Q: What does ML-r2SCAN+rVV10 give for Si22.9B7.6Ca6.8Y2.8O43.1N16.8 glass (remark: a learned potential made the glass)?
A: The energy of formation ΔEf is -2.48 eV/atom.

Task: estimate the ML-r2SCAN+rVV10 result for Si-Ga-Zn-O glass (cation ratio Si:Ga:Zn = 79:15:6) (remark: a learned potential made the glass).
Answer: energy of formation ΔEf -2.76 eV/atom

Q: What does ML-r2SCAN+rVV10 give for non-crystalline Zr-Fe (5 at.% Fe, balance Zr, ρ = 2.618 g/cm³) (remark: a learned potential made the glass)?
A: The energy of formation ΔEf is 0.24 eV/atom.

Q: What does ML-r2SCAN give for non-crystalline Ni-Ti-Ta-Mo (27 at.% Ti, 21 at.% Ta and 11 at.% Mo, balance Ni) (remark: a learned potential made the glass)?
A: The energy of formation ΔEf is -0.10 eV/atom.